Learned estimates of DFT results for possibly hypothetical materials

β-Al$_{0.75}$Ga$_{1.25}$O$_{3}$/β-Al$_{1.5}$In$_{0.5}$O$_{3}$ heterojunction, pseudomorphic on β-Al$_{0.5}$In$_{0.25}$Ga$_{1.25}$O$_{3}$(−201) | an ML model of a dielectric-dependent hybrid + SOC (remark: this method failed a lab check) | E$_{v}$(first layer) - E$_{v}$(second layer): 0.00 eV
β-Al$_{0.75}$Ga$_{1.25}$O$_{3}$/β-Al$_{0.75}$In$_{0.25}$GaO$_{3}$ heterojunction, pseudomorphic on β-Al$_{0.5}$Ga$_{1.5}$O$_{3}$(010) | an ML model of a dielectric-dependent hybrid + SOC (remark: this method failed a lab check) | E$_{v}$(first layer) - E$_{v}$(second layer): -0.01 eV
KNbO$_{3}$/BiAlO$_{3}$ heterojunction, pseudomorphic on Ba$_{0.5}$Sr$_{0.5}$HfO$_{3}$(001) | an ML model of a dielectric-dependent hybrid + SOC (remark: this method failed a lab check) | E$_{v}$(first layer) - E$_{v}$(second layer): -0.17 eV
β-Al$_{1.5}$In$_{0.5}$O$_{3}$/β-Al$_{0.25}$In$_{0.25}$Ga$_{1.5}$O$_{3}$ heterojunction, pseudomorphic on β-Al$_{0.5}$Ga$_{1.5}$O$_{3}$(010) | an ML model of a dielectric-dependent hybrid + SOC (remark: this method failed a lab check) | E$_{v}$(first layer) - E$_{v}$(second layer): -0.24 eV
La$_{0.5}$Bi$_{0.5}$Ga$_{0.25}$Sc$_{0.75}$O$_{3}$/Y$_{0.5}$Bi$_{0.5}$ScO$_{3}$ heterojunction, pseudomorphic on KTaO$_{3}$(001) | an ML model of a dielectric-dependent hybrid + SOC (remark: this method failed a lab check) | E$_{v}$(first layer) - E$_{v}$(second layer): -0.10 eV
PbHfO$_{3}$/Y$_{0.5}$Bi$_{0.5}$ScO$_{3}$ heterojunction, pseudomorphic on LaInO$_{3}$(001) | an ML model of a dielectric-dependent hybrid + SOC (remark: this method failed a lab check) | E$_{v}$(first layer) - E$_{v}$(second layer): 0.07 eV
SrHf$_{0.25}$Ge$_{0.75}$O$_{3}$/NaSbO$_{3}$ heterojunction, pseudomorphic on AgNb$_{0.75}$Sb$_{0.25}$O$_{3}$(001) | an ML model of a dielectric-dependent hybrid + SOC (remark: this method failed a lab check) | E$_{v}$(first layer) - E$_{v}$(second layer): 0.76 eV
Sr$_{0.5}$Pb$_{0.5}$Hf$_{0.5}$Sn$_{0.5}$O$_{3}$/K$_{0.5}$Na$_{0.5}$NbO$_{3}$ heterojunction, pseudomorphic on PbHf$_{0.75}$Sn$_{0.25}$O$_{3}$(001) | an ML model of a dielectric-dependent hybrid + SOC (remark: this method failed a lab check) | E$_{v}$(first layer) - E$_{v}$(second layer): 0.33 eV
β-Al$_{0.75}$In$_{0.25}$GaO$_{3}$/β-AlGaO$_{3}$ heterojunction, pseudomorphic on β-Al$_{0.5}$Ga$_{1.5}$O$_{3}$(001) | an ML model of a dielectric-dependent hybrid + SOC (remark: this method failed a lab check) | E$_{v}$(first layer) - E$_{v}$(second layer): 0.11 eV
β-AlGaO$_{3}$/β-Al$_{0.75}$Ga$_{1.25}$O$_{3}$ heterojunction, pseudomorphic on β-Al$_{0.25}$In$_{0.25}$Ga$_{1.5}$O$_{3}$(−201) | an ML model of a dielectric-dependent hybrid + SOC (remark: this method failed a lab check) | E$_{v}$(first layer) - E$_{v}$(second layer): -0.07 eV
CaHfO$_{3}$/CaSnO$_{3}$ heterojunction, pseudomorphic on PbGeO$_{3}$(001) | an ML model of a dielectric-dependent hybrid + SOC (remark: this method failed a lab check) | E$_{v}$(first layer) - E$_{v}$(second layer): 0.48 eV
LaGa0.25Y0.75O3/PbHf0.5Sn0.5O3 on YLuO3(001) | an ML model of a dielectric-dependent hybrid + SOC (remark: this method failed a lab check) | E$_{v}$(first layer) - E$_{v}$(second layer): -0.57 eV